Surrogate-model predictions.

With ML-r²SCAN, we obtain for the (20-3) surface of Pt7Rh16Ge (Cm) an electron work function of 5.15 eV. With ML-r²SCAN, we obtain for the (010) surface of GaZnCuSe3 (Cm) a VBM depth below vacuum of 5.26 eV. Calculations on amorphous Mg72Si15Ta13 oxide with ML-r²SCAN (remark: a learned potential made the glass) yield an energy of formation of -2.91 eV/atom. With ML-r²SCAN+D3, we obtain for glassy gallium-germanium-arsenic-selenium (10 at.% Ga, 9 at.% Ge, 34 at.% As and 47 at.% Se) (remark: a learned potential made the glass) a predicted electronic band gap ignoring tail states of 1.57 eV.